Estimated by a model fitted to DFT

Task: estimate the ML-estimated r2SCAN+rVV10 result for the Ni3S2 (21-31)/AgI (111)A interface (remark: this method failed a lab check: work of separation).
Answer: work of separation 0.4 J/m²

Q: What does ML-estimated r2SCAN+rVV10 give for C2/c Ta6S(10-1) on F-43m ZnS(110) (remark: this method failed a lab check: work of separation)?
A: The work of separation is 1.89 J/m².

Q: What does ML-estimated r2SCAN+rVV10 give for the RbNdS2 (0001)/Ca2PI (0001) interface?
A: The work of separation is 0.25 J/m².

Q: What does ML-estimated r2SCAN+rVV10 give for R-3m PtCoO2(0001) on Im-3m W(110)?
A: The work of separation is 7.12 J/m².